| Crystal | Symmetry | System | Theory | Work function [eV] |
|---|---|---|---|---|
| TaGe₂ | I4/mmm | (105) surface plane | ML-PBEsol | 4.44 |